Machine-learning estimates, not calculations

compound & case & theory & binding energy (positive if they attract) (Fermi level at the conduction band's bottom) [eV] \\
\hline
α-Al2O3 & nearest-neighbour configuration of the Ta-on-Al substitution and Sr at a site normally held by Al & ML-predicted HSE06 & -0.41 \\